ML estimates for materials that may not exist (not simulated directly)

compound; space group; theory; optical absorption per unit volume of a small spherical particle in water between 400 and 700 nm [μm²/μm³]
Ca₅Sm₇InGe₂Rh₃; I4/mcm, no. 140; ML-DFT-r2SCAN; 17.9
Y₅Ga₂AgIr₂Au₈; I4̄m2, no. 119; ML-DFT-r2SCAN; 19.7
Ba₂Ru₄In₃As; Amm2, no. 38; ML-DFT-r2SCAN; 18.2
MgZn5Sc7; Imm2; ML-DFT-r2SCAN; 20.1
Rh₉Ag₂Fe; P4/mmm, no. 123; ML-DFT-r2SCAN; 9.6
La6MgSc2S4; P1; ML-DFT-r2SCAN; 29.9
Au₁₂Ga₅; I4/m, no. 87; ML-DFT-r2SCAN; 15.9
Sc₄As₂S₃; P1̄, no. 2; ML-r2SCAN+rVV10; 10.4
Pt₃Ga₈; C2, no. 5; ML-DFT-r2SCAN; 10.4
Ti₂CoIr₂AgAl₂; P4̄m2, no. 115; ML-DFT-r2SCAN; 9.9
Ta₃GaNi₆Sn₉Ru₄; P4/mmm, no. 123; ML-DFT-r2SCAN; 12.1
HgAl₇; Fm3̄m, no. 225; ML-DFT-r2SCAN; 3.60
Mn₄V₂Co₁₂Ni₃Ir₆; C2/m, no. 12; ML-DFT-r2SCAN; 9.8
Ba2Zn2Si3; Cmcm; ML-DFT-r2SCAN; 12.3
Re₃B₄; P6₃/mmc, no. 194; ML-DFT-r2SCAN; 11.2
Y₆Ge₂As₃Te; C2/m, no. 12; ML-DFT-r2SCAN; 14.2
Mg₃Pd₂Sn₂; C2/m, no. 12; ML-DFT-r2SCAN; 14.6
Sr₆Ga₁₂SnIr₂Pt₃; F4̄3m, no. 216; ML-DFT-r2SCAN; 16.1
Co₁₂Cu₅Ni₂₁B₄Rh₆; P3̄m1, no. 164; ML-r2SCAN+rVV10; 14.4
ZrPtGa; Pnma; ML-DFT-r2SCAN; 15.0
Ta₅Rh₄Pt; P4/mmm, no. 123; ML-DFT-r2SCAN; 11.1
ordered Ti₂Si₂AgAs₀.₅P₀.₅; P4mm, no. 99; ML-DFT-r2SCAN; 12.0
La₂Ir₄Ga₃Ge; P4̄m2, no. 115; ML-DFT-r2SCAN; 14.5
ScAl₂Te₃As₆Au₃; Cmmm, no. 65; ML-r2SCAN+rVV10; 12.7
Fe₂Ru₅Ge; Pbam, no. 55; ML-DFT-r2SCAN; 8.50
Mg₃AgNi₂; P3̄m1, no. 164; ML-DFT-r2SCAN; 18.5
Ba₆NpMg₅; Immm, no. 71; ML-DFT-r2SCAN; 29.6
BiZr₂La₂; P4/mbm, no. 127; ML-DFT-r2SCAN; 15.1
LaZrMoSi₂S; Pmmm, no. 47; ML-DFT-r2SCAN; 13.0
NbAl12; Im-3; ML-DFT-r2SCAN; 7.16
Cu₂TiSn; Fm3̄m, no. 225; ML-DFT-r2SCAN; 12.1
Pd8AsGa2; C2/m; ML-DFT-r2SCAN; 18.5